# Machine-learning estimates (not first-principles results)

ML-r2SCAN predicts that VMo4 in C2/m has a shear modulus μ of 115 GPa.

ML-HSE06 gives amorphous Ge–Si–As–Te–Se (27 at.% Ge, 8 at.% Si, 9 at.% As, 45 at.% Te and 11 at.% Se) (remark: a learned potential made the glass) a predicted E_gap (excl. tail states) of 1.46 eV.

ML-r2SCAN+rVV10 gives a (112)-oriented surface of PdPt2Bi4 intermetallic in #12 a vacuum work function of 4.35 eV.

ML-r2SCAN predicts that ScTi2Al12Co15 intermetallic in #6 has a predicted energy band gap of 0.00 eV.

ML-r2SCAN gives AlNi on a-Al2O3, interfacial oxygen 7 nm⁻² (remark: a learned potential made the glass; this method failed a lab check) an effective gate work function φm,eff of 4.35 eV.

ML-r2SCAN+U predicts that lithium rubidium molybdenum bromide (LiRbMoBr6) in #99 has an electron effective mass of 2.75 m_e.

ML-r2SCAN+rVV10 with HSE06 band edges gives cubic Ta(100) on top of cubic LiBr(100) (remark: this method failed a lab check) an Ec − EF at the interface of 1.81 eV.

ML-r2SCAN+rVV10 predicts that a (010)-oriented surface of Ag3Cs8LiNp12S32 in #1 has an ionization energy of 4.10 eV.

ML-r2SCAN0 gives trilithium niobate (Li3NbO4) in #2 (remark: without LO-TO splitting) a highest optical phonon frequency at Γ of 831 cm^-1.

ML-r2SCAN+rVV10 predicts that NbS2/monolayer PdSe2 has an unrelaxed separation energy per unit area of 0.33 J m⁻².

ML-r2SCAN+rVV10 predicts that amorphous Ge–Te–Se (24 at.% Ge, 19 at.% Te and 57 at.% Se) (remark: a learned potential made the glass) has an E of 15.0 GPa.

ML-GW (G0W0@r2SCAN) gives B12CLi2 in #64 a predicted energy band gap of 2.97 eV.

ML-r2SCAN+rVV10 gives calcium indium gallium sulfide (Ca2InGa4S13) in #114 a hole effective mass mh* of 7.2 m_e.

ML-r2SCAN+rVV10 predicts that amorphous Ge–Se–S (11 at.% Ge, 56 at.% Se and 33 at.% S) (remark: a learned potential made the glass) has a formation energy per atom (E_form) of -0.01 eV per atom.

ML-r2SCAN+rVV10 predicts that ytterbium dibromide (YbBr2) in #194 has a hole effective mass mh* of 26.1 m_e.

an ML model of a dielectric-dependent hybrid + SOC predicts that the interface of β-(AlxGa1−x)2O3 (x = 0.25) with β-Al1.25In0.25Ga0.5O3 on β-In0.25Ga1.75O3(010) (remark: this method failed a lab check) has a band offset VBM(β-Al0.5Ga1.5O3) − VBM(β-Al1.25In0.25Ga0.5O3) of 0.23 eV.